Neural-network predictions for materials that may not exist (not simulated directly)

Calculations on monoclinic W2Pt4NiCo3 [C2/m] with ML-r²SCAN yield an estimated E_gap of 0.00 eV.

With ML-r²SCAN, we obtain for a TaPd2/c-BN(110) Schottky contact a γ_int of 3.80 J/m².